Estimated by a model fitted to DFT

Crystal & Functional & Remark & Interfacial work of separation [J m⁻²] \\
\hline
film of Ni2B(101) on BaMoO3(100) & surrogate r2SCAN+rVV10 & - & 2.3 \\
film of VNi3(101) on CdAs2(100) & surrogate r2SCAN+rVV10 & this method failed a lab check: work of separation & 3.4 \\